A fitted model's guesses (not calculations).

At the ML-BEEF-vdW, on RPBE's structures level, the (10-10) surface of Ca21OSe6S8F12 in P31m shows an adsorption energy of O by BEEF-vdW of 0.68 eV.
According to an ML model of the study of adsorption in HSE06+D4 (starting from r2SCAN's structures), the (100) surface of Sc6P2Se3S in C2/m has an adsorption energy of H by HSE06+D4 of 0.13 eV.
According to ML-RPBE, the (011) surface of CaIr2Ti in Pnma has an adsorption energy of H by RPBE of -0.66 eV.
According to ML-RPBE, the (100) surface of CsCu2VSe4 in Ama2 has an adsorption energy of CO by RPBE of -0.43 eV.
According to ML-DFT-r2SCAN, the (10-17) surface of Ta2Be17 in R-3m has an adsorption energy of H by r2SCAN of -1.09 eV.
At the ML-RPBE level, the (101) surface of InFe in Pnma shows an adsorption energy of CO by RPBE of -1.13 eV.
At the ML-RPBE level, the (101) surface of ZnAu in P4/mmm shows an adsorption energy of OH by RPBE of 0.28 eV.
According to an ML model of the study of adsorption in HSE06+D4 (starting from r2SCAN's structures), the (111) surface of Sr2NiRuO6 in P4/mbm has an adsorption energy of OH by HSE06+D4 of 0.53 eV.
At the ML-RPBE level, the (100) surface of LaIr2P2 in I4/mmm shows an adsorption energy of H by RPBE of -0.43 eV.
According to an ML model of the study of adsorption in HSE06+D4 (starting from r2SCAN's structures), the (10-1) surface of Ag2Cr4O7 in P21/m has an adsorption energy of Cl by HSE06+D4 of -0.82 eV.
At the ML-DFT-r2SCAN level, the (100) surface of MgAg3Au2 in Cmmm shows an adsorption energy of O by r2SCAN of 0.51 eV.
According to ML-RPBE, the (101) surface of Sc5HfAl4 in P4/mmm has an adsorption energy of O by RPBE of -3.11 eV.
According to an ML model of the study of adsorption in HSE06 (starting from r2SCAN's structures), the (110) surface of VCrCoSi in F-43m has an adsorption energy of H by HSE06 of -1.07 eV.
At the ML-RPBE level, the (013) surface of Zr3CuSn2Au in Pnma shows an adsorption energy of O by RPBE of -2.36 eV.
At the ML-DFT-r2SCAN level, the (110) surface of SrHfO3 in I4/m shows an adsorption energy of NH3 by r2SCAN of -1.01 eV.
At the ML-DFT-r2SCAN level, the (010) surface of LaZr3N4 in Cm shows an adsorption energy of H by r2SCAN of -0.73 eV.
At the ML-RPBE level, the (010) surface of Sr2Cu2Bi3 in C2/m shows an adsorption energy of H by RPBE of -0.03 eV.
According to ML-RPBE, the (10-11) surface of ZrTi4Ag8Sn3 in R-3m has an adsorption energy of H by RPBE of -0.42 eV.
According to an ML model of the study of adsorption in HSE06 (starting from r2SCAN's structures), the (101) surface of Pd6SbAs2 in C2/m has an adsorption energy of F by HSE06 of 0.35 eV.
At the ML-DFT-r2SCAN level, the (110) surface of Ir5Rh3 in I4/mmm shows an adsorption energy of S by r2SCAN of -2.62 eV.
At the ML-RPBE level, the (103) surface of Fe4Al3Si in I4/mmm shows an adsorption energy of H by RPBE of -0.38 eV.
According to an ML model of the study of adsorption in HSE06+D4 (starting from r2SCAN's structures), the (210) surface of olivine-type Ca2GeS4 has an adsorption energy of CO by HSE06+D4 of -0.54 eV.
According to an ML model of the study of adsorption in HSE06 (starting from r2SCAN's structures), the (104) surface of Mo2FeNi in P4/mmm has an adsorption energy of H by HSE06 of -0.96 eV.
At the ML-DFT-r2SCAN level, the (112) surface of Ba2CuZn3Ge4 in P-4m2 shows an adsorption energy of H by r2SCAN of -0.31 eV.
At the ML-RPBE level, the (211) surface of Ti3W5 in Im-3m shows an adsorption energy of CO by RPBE of -2.65 eV.
At the ML-RPBE level, the (01-12) surface of Pd3Tl2Se2 in R-3m shows an adsorption energy of N by RPBE of 1.99 eV.
According to ML-RPBE, the (120) surface of La2Rh5Ni5 in Pmmm has an adsorption energy of H by RPBE of -0.72 eV.
According to an ML model of the study of adsorption in HSE06+D4 (starting from r2SCAN's structures), the (010) surface of GdRu in Cmcm has an adsorption energy of N by HSE06+D4 of -1.46 eV.
According to an ML model of the study of adsorption in HSE06 (starting from r2SCAN's structures), the (101) surface of CaPt4O5 in I4/m has an adsorption energy of NH3 by HSE06 of -1.68 eV.
At the ML-RPBE level, the (110) surface of Hf4Mn in I4/m shows an adsorption energy of COOH by RPBE of -2.40 eV.
At the ML model of the study of adsorption in HSE06+D4 (starting from r2SCAN's structures) level, the (010) surface of BaSrBeO3 in P21/c shows an adsorption energy of CO by HSE06+D4 of -0.70 eV.
According to ML-RPBE, the (100) surface of TaNiCu in I4mm has an adsorption energy of H by RPBE of -0.67 eV.